ML-r2SCAN gives Sn4As3 on Si(111), with segregated Be an interfacial energy σ of 0.54 J m-2.
ML-r2SCAN predicts that Au2Pb on CdTe(110) has an interfacial energy σ of 0.32 J m-2.
ML-r2SCAN gives TiSb on Ge(001) an interfacial energy σ of 0.68 J m-2.
ML-r2SCAN gives OsB2 on CdTe(001) an interfacial energy σ of 1.77 J m-2.
ML-r2SCAN predicts that cadmium selenide (0001) covered by Ta2Ni has an interfacial energy σ of 0.55 J m-2.
ML-r2SCAN predicts that Nb3Pb on SiGe(110) has an interfacial energy σ of 0.31 J m-2.
ML-r2SCAN gives LaPd5 on ZnO(0001) an interfacial energy σ of -0.66 J m-2.
ML-r2SCAN gives cadmium sulfide (0001) covered by bismuth an interfacial energy σ of 0.47 J m-2.
ML-r2SCAN predicts that 3C-SiC(001) covered by TiFe2 has an interfacial energy σ of 2.62 J m-2.
ML-r2SCAN predicts that c-BN(110) covered by terbium has an interfacial energy σ of 1.08 J m-2.
ML-r2SCAN gives N-terminated diamond(001) covered by scandium diboride an interfacial energy σ of 1.66 J m-2.
ML-r2SCAN predicts that CdZnTe2(001) covered by ZrBi has an interfacial energy σ of 0.22 J m-2.